Output of a DFT surrogate for real and hypothetical materials (not simulated directly).

glassy Hf–Al–Zr–O (23.4 at.% Hf, 6.9 at.% Al, 4.1 at.% Zr and 65.5 at.% O); ML-r2SCAN+rVV10 (remark: a learned potential made the glass); formation energy -3.64 eV per atom
amorphous Zn63Zr19Si18 oxide; ML-r2SCAN+rVV10 (remark: a learned potential made the glass); formation energy -2.37 eV per atom
glassy Zr–Al–La–O (20.5 at.% Zr, 9 at.% Al, 6.5 at.% La and 64.1 at.% O); ML-r2SCAN+rVV10 (remark: a learned potential made the glass); formation energy -3.60 eV per atom
glassy Zn–P–In–Sn–O (35.5 at.% Zn, 4.5 at.% P, 3.1 at.% In, 1.8 at.% Sn and 55.1 at.% O); ML-r2SCAN+rVV10 (remark: a learned potential made the glass); formation energy -1.76 eV per atom
glassy La–Al–O (29.6 at.% La, 10.4 at.% Al and 60 at.% O); ML-r2SCAN+rVV10 (remark: a learned potential made the glass); formation energy -3.60 eV per atom
glassy Ta–Ca–Nb–B–O–N (19.1 at.% Ta, 6.6 at.% Ca, 6.3 at.% Nb, 2.8 at.% B, 46.9 at.% O and 18.3 at.% N); ML-r2SCAN+rVV10 (remark: a learned potential made the glass); formation energy -2.54 eV per atom
glassy Y–Al–O (33.2 at.% Y, 6.8 at.% Al and 60 at.% O); ML-r2SCAN+rVV10 (remark: a learned potential made the glass); formation energy -3.73 eV per atom
glassy Si–Mg–O–N (27 at.% Si, 15.2 at.% Mg, 34.6 at.% O and 23.1 at.% N); ML-r2SCAN+rVV10 (remark: a learned potential made the glass); formation energy -2.19 eV per atom
melt-quenched amorphous AgSi (atomic ratio Ag:Si = 71:29); ML-r2SCAN+rVV10 (remark: a learned potential made the glass); formation energy 0.23 eV per atom
amorphous La55In45 oxynitride with 6% N; ML-r2SCAN+rVV10 (remark: a learned potential made the glass); formation energy -2.74 eV per atom
glassy Ta–Zr–O (27.6 at.% Ta, 1.1 at.% Zr and 71.3 at.% O); ML-r2SCAN+rVV10 (remark: a learned potential made the glass); formation energy -3.05 eV per atom
amorphous Si70Al30 oxynitride with 40% N; ML-r2SCAN+rVV10 (remark: a learned potential made the glass); formation energy -2.18 eV per atom
glassy GaZnSe (atomic ratio Ga:Zn:Se = 30:8:62); ML-r2SCAN+rVV10 (remark: a learned potential made the glass); formation energy -0.55 eV per atom
amorphous In74Zn12Ti8Ag6 oxide; ML-r2SCAN+rVV10 (remark: a learned potential made the glass); formation energy -1.86 eV per atom
amorphous W77B23; ML-DFT (r2SCAN) (remark: a learned potential made the glass); formation energy 0.18 eV per atom
glassy Ti–Al–O (21.1 at.% Ti, 14.7 at.% Al and 64.2 at.% O); ML-r2SCAN+rVV10 (remark: a learned potential made the glass); formation energy -3.26 eV per atom